Surrogate-model predictions

ML-predicted r²SCAN+rVV10 run on CdTe(111)A on rhombohedral MoS₂(0001) finished: work of separation W_sep = 0.29 J/m²
ML-predicted r²SCAN+rVV10 run on interface between CuPd(110) and tugarinovite-structured MoO₂(1̄01) (remark: this method has passed no lab check, and failed one on pairs that react) finished: work of separation W_sep = 1.2 J/m²
ML-predicted r²SCAN+rVV10 run on CaF₂(111) on Ba₂MgWO₆(111) finished: work of separation W_sep = 0.71 J/m²
ML-predicted r²SCAN+rVV10 run on P63/mmc CuS(0001) on P63mc AlN(10-10) (remark: this method failed a lab check: work of separation) finished: work of separation W_sep = 1.6 J/m²
ML-predicted r²SCAN+rVV10 run on NbGa₃(001) on hexagonal La(0001) finished: work of separation W_sep = 2.64 J/m²
ML-predicted r²SCAN+rVV10 run on interface between Zr(0001) and niobium monoxide-structured NbO(110) (remark: this method has passed no lab check, and failed one on pairs that react) finished: work of separation W_sep = 3.75 J/m²
ML-predicted r²SCAN+rVV10 run on P-3m1 Ta2C(10-10) on P6/mmm NbB2(0001) finished: work of separation W_sep = 5.85 J/m²
ML-predicted r²SCAN+rVV10 run on TaSb₂(001) on HfSi(001) finished: work of separation W_sep = 2.67 J/m²
ML-predicted r²SCAN+rVV10 run on P42/mnm RuO2(100) on Pm-3m NbO(100) finished: work of separation W_sep = 4.65 J/m²
ML-predicted r²SCAN+rVV10 run on interface between Ag(111) and monazite-structured LaPO₄(001) (remark: this method failed a lab check: a work of adhesion's change between two substrates) finished: work of separation W_sep = 0.59 J/m²
ML-predicted r²SCAN+rVV10 run on P4/mmm MnPt(001) on Pnma Ir2Si(001) finished: work of separation W_sep = 4.14 J/m²
ML-predicted r²SCAN+rVV10 run on NdS(100) on Cu₂S(101) (remark: this method failed a lab check: work of separation) finished: work of separation W_sep = 1.23 J/m²
ML-predicted r²SCAN+rVV10 run on Fm-3m Pb(100) on P63/mcm Ti5Si3(10-10) finished: work of separation W_sep = 2.13 J/m²
ML-predicted r²SCAN+rVV10 run on Al(100) on In₂Ge₂O₇(111) (remark: this method failed a lab check: work of separation) finished: work of separation W_sep = 2.3 J/m²
ML-predicted r²SCAN+rVV10 run on Fm-3m HfC(100) on R-3m Th3N4(0001) (remark: this method failed a lab check: work of separation) finished: work of separation W_sep = 1.72 J/m²
ML-predicted r²SCAN+rVV10 run on SrRuO₃(010) on Zr₅Al₃C(101̄0) finished: work of separation W_sep = 4.39 J/m²
ML-predicted r²SCAN+rVV10 run on MoP₂(111) on Sb₂Se₃(100) (remark: this method failed a lab check: work of separation) finished: work of separation W_sep = 0.65 J/m²
ML-predicted r²SCAN+rVV10 run on NbSe₂(0001) on NiSb(101̄0) finished: work of separation W_sep = 0.53 J/m²
ML-predicted r²SCAN+rVV10 run on I-42d AgAlS2(101) on F-43m GaP(110) finished: work of separation W_sep = 0.68 J/m²
ML-predicted r²SCAN+rVV10 run on I4/mcm Zr2Si(101) on Cmcm ZrGe2(010) finished: work of separation W_sep = 3.26 J/m²
ML-predicted r²SCAN+rVV10 run on CdZnTe₂(001) [zincblende (100)] on FeSi(100) finished: work of separation W_sep = 1.63 J/m²
ML-predicted r²SCAN+rVV10 run on Ta₃B₂(110) on AuSn₄(001) finished: work of separation W_sep = 3.06 J/m²
ML-predicted r²SCAN+rVV10 run on Cu₂MgSiSe₄(010) on Cu₃PSe₄(010) finished: work of separation W_sep = 0.69 J/m²
ML-predicted r²SCAN+rVV10 run on interface between NiAl(110) and δ-MoN-structured MoN(0001) (remark: this method has passed no lab check, and failed one on pairs that react) finished: work of separation W_sep = 2.89 J/m²